ML-DFT-HSE06 predicts that Re2PS4I2 in P-1, triclinic has a predicted energy gap of 2.26 eV.